formula & space group & method & remark & result \\
\hline
amorphous Al47B38Si15 oxide & - & ML-r2SCAN+rVV10 & a learned potential made the glass & Young's modulus 79 GPa \\
BaSrAg12F16 & R-3 & ML-hybrid DFT (HSE06) & - & estimated band gap 2.24 eV \\
Fe5Si3 on Si(001), with segregated Mo & - & ML-r2SCAN with HSE06 band edges & this method failed a lab check & electron barrier 0.58 eV \\
Y$_{15}$Bi$_{4}$Mg$_{5}$AsSe$_{15}$ & P4/mmm & ML-r2SCAN+rVV10 & - & shear modulus 40.4 GPa \\